Learned estimates of DFT results for real and hypothetical materials

Within ML-r2SCAN shifted to the HSE06 gap, PrInO3 (space group P-42c) is found to have an E_onset (direct absorption, α = 1/μm) of 4.3 eV. Within ML-r²SCAN, amorphous Ti-Ta-Ni (28 at.% Ta and 7 at.% Ni, balance Ti) (remark: a learned potential made the glass) is found to have an average bond length of 2.89 Å. ordered Mg₄.₅Zn₀.₅Au (space group #123) was studied in ML-r²SCAN, where its lightness (L*) equals 94. Within ML-r²SCAN, Zr₂GaGe (space group #11) is found to have an average volume per atom of 19 Å³ per atom. TeSO (space group #2) was studied in ML-r2SCAN+U, where its ∂Eg/∂p equals -109 meV/GPa. CuPtV₂Te₆ (space group #8) was studied in ML-r2SCAN+rVV10, where its net magnetization equals 0.08 Bohr magnetons per atom. Within ML-r²SCAN, W₂RuPt (space group #123) is found to have an ε2^inter(5 eV) of 14. Within ML-r²SCAN, Ba₃Mg₂Au₄ (space group #12) is found to have a spectral reflectance R(λ) at 450 nm of 53 %. MnTl₂SeO₃ (space group #1) was studied in ML-r2SCAN shifted to the HSE06 gap, where its ideal solar cell efficiency for a 0.5 μm thick absorber with direct absorption only equals 23 %. Within ML-r²SCAN, Bi₅AuZn₆ (space group #65) is found to have a resistivity scaling figure of merit ρλ for the best axis of 13 ×10⁻¹⁶ Ω m². Within ML-r²SCAN, NiIrAsO₆ (space group #163) is found to have a root-mean-square Fermi velocity of 1.4 ×10⁵ m/s. Within ML-GW (G0W0@r2SCAN), gallium orthovanadate (space group #12) is found to have an estimated minimum direct band gap with spin-orbit coupling of 4.1 eV.